Values estimated by a neural network (not simulated directly):

formula & symmetry & system & theory & remark & result \\
\hline
Sr2MgWO6 & No. 14 & Mg vacancy diffusion, ion charge: 2, path: the easiest & ML-HSE06 on a learned potential's paths & - & migration energy 3.50 eV \\
Zn3Cu6Hg3GeSe13 & No. 123 & - & ML-r2SCAN+rVV10 & - & estimated band gap Eg 0.00 eV \\
(023)-oriented C16H18ClNO2S surface & No. 2 & from the bulk band edges & ML-HSE06 & - & ionization potential (IP) 6.11 eV \\
CdTe(110)/hexagonal GaN(11-20) & - & - & ML-r2SCAN+rVV10 with HSE06 band edges & - & valence band offset ΔEv (positive if lower in GaN) 1.09 eV \\
melt-quenched amorphous S13Al87 & - & - & ML-r2SCAN+rVV10 & a learned potential made the glass & elastic modulus 78 GPa \\
monolayer BiOBr on In(101) & - & - & ML-r2SCAN+rVV10 & - & energy per unit area to separate the interface into unrelaxed slabs 0.31 J/m2 \\
Rh & - & Mo at infinite dilution & ML-r2SCAN & - & solution energy relative to the elemental solute -1.04 eV \\
BaIr2O5 & No. 100 & - & ML-r2SCAN & - & estimated band gap Eg 0.00 eV \\
La5Si3 on ZnO(0001) & - & - & ML-r2SCAN with HSE06 band edges & this method failed a lab check & electron Schottky barrier -0.50 eV \\
KDyS2 & R-3m & N on S's site, in the growth that favours it most & ML-r2SCAN+rVV10 with HSE06 band edges & further charges may be stable & defect formation energy with EF halfway between the VBM and CBM 1.46 eV \\
amorphous H38Pb22Ir23Zr17 at 2.212 g/cm³ & - & - & ML-r2SCAN & a learned potential made the glass & static dielectric constant ε0 19.1 \\
amorphous Sb3Se97 & - & - & ML-r2SCAN with HSE06's shift & a learned potential made the glass; this method failed a lab check & estimated band gap energy by the Tauc method 1.41 eV \\
C3H16N6O2S3 & No. 15 & - & ML-r2SCAN, quasi-harmonic to first order & - & αV/3 at 300 K (r2SCAN) 22.7 ppm/K \\
melt-quenched amorphous 83WO3-17Nb2O5 (mol%) & - & - & ML-r2SCAN & a learned potential made the glass & static dielectric constant ε0 13.6 \\
MnInAsSe & No. 160 & N substituting for Se & ML-HSE06 & further charges may be stable & (0/-) level relative to the valence band maximum 0.08 eV \\
(10-1)-oriented Nb8Ga2Ag12B11 surface & No. 6 & - & ML-RPBE & - & RPBE ΔE_ads(*C) 2.64 eV \\
Ho2SiO4Se & Pbcm & - & ML-r2SCAN & - & shear modulus 69 GPa \\
cubic C(111)/CaS(100) & - & - & ML-r2SCAN+rVV10 with HSE06 band edges & - & valence band offset ΔEv (positive if lower in CaS) 0.85 eV \\
Ra2YSbO6 & Fm-3m & - & ML-HSE06 & without LO-TO splitting & maximum zone-center phonon frequency (no LO-TO splitting) 747 cm⁻¹ \\
LuVO4 & Cmcm & (010) surface, from the bulk band edges & ML-HSE06 & - & ionization potential (IP) 9.53 eV \\
Zr3Mn7Cu2 & No. 166 & - & ML-r2SCAN & - & formation energy -0.06 eV/atom \\
HoTiO3Cl & No. 12 & Al substituting for Ho & ML-r2SCAN with HSE06 band edges & further charges may be stable; 4f levels left out & (0/-) level relative to the valence band maximum 4.47 eV \\
Yb3Si5/GaAs(110) metal-semiconductor junction & - & - & ML-r2SCAN & - & interface energy 0.01 J/m2 \\